Surrogate-model predictions

Formula	Functional	Remark	Interface separation energy [J m-2]
cubic CoGa(110)/tetragonal Ba2CaWO6(112) interface	ML-predicted r2SCAN+rVV10	this method failed a lab check: work of separation	1.36
Im-3m Mo(111) on P-6m2 ZrTe(11-20)	ML-predicted r2SCAN+rVV10	-	2.84
cubic Fe(110)/rhombohedral CuGaO2(11-20) interface	ML-predicted r2SCAN+rVV10	this method failed a lab check: work of separation	1.87
cubic YB6(110)/rhombohedral B(11-20) interface	ML-predicted r2SCAN+rVV10	this method failed a lab check: work of separation	2.5
I4/mmm Tb2O2Te(101) on Fd-3m Si(110)	ML-predicted r2SCAN+rVV10	-	1.19
cubic Cr(110)/cubic ScAl3(111) interface	ML-predicted r2SCAN+rVV10	-	3.22
orthorhombic YGe3(001)/rhombohedral RbHoS2(11-20) interface	ML-predicted r2SCAN+rVV10	this method failed a lab check: work of separation	0.76
Pnma CaTiO3(010) on P-4m2 Ga2AsP(112) [zincblende (110)]	ML-predicted r2SCAN+rVV10	-	0.54